Rough figures, taken from calculations and perturbed at random.

The value we adopt for the approximate hybrid DFT (HSE06) (0/−) charge transition level above the VBM of Al on Si's site next to B on C's site in 3C-SiC (F-43m) is about 1.20 eV.
The approximate hybrid DFT (HSE06) number for the (+/0) charge transition level above the VBM of In on Si's site next to interstitial Fe in diamond cubic Si (Fd-3m) is about -0.37 eV.
Density functional theory with approximate DFT (r2SCAN) puts the (−/3−) charge transition level above the VBM for Al on Hf's site next to Mg on Hf's site in HfZrO4 (Pc, an ordered alloy) (remark: the host may rearrange around Al_Hf–Mg_Hf(-1)) at about 0.85 eV.
For the point defect Hᵢ in cubic boron arsenide, the (0/−) charge transition level above the VBM at the approximate hybrid DFT (HSE06) level of theory is about 1.1 eV.
Using approximate PBE0, we find that the (0/2−) charge transition level above the VBM for Fᵢ-Hᵢ in monoclinic hafnium oxide (remark: F_i–H_i can rearrange into a lower defect) is 4.8 eV.
The approximate hybrid DFT (HSE06) (0/−) charge transition level above the VBM for O_N-V_Si in Si₂N₂O (disilicon dinitride oxide) (Cmc2₁, No. 36) (remark: O_N–v_Si can rearrange into a lower defect) is 1.6 eV.
The approximate DFT (r2SCAN) data give the (+/0) charge transition level above the VBM for La_Zr-Sc_Zr in monoclinic zirconia (remark: the host may rearrange around La_Zr–Sc_Zr(+1); a lower state of La_Zr–Sc_Zr(+1) may be missing; the host may rearrange around La_Zr–Sc_Zr(0)) as 0.14 eV.
